Estimated by a model fitted to DFT

monoclinic HfO2 in P21/c, Li on Hf's site next to interstitial O by surrogate HSE06 → E_bind (neutral pair from neutral constituents, energy released on pairing) 1.75 eV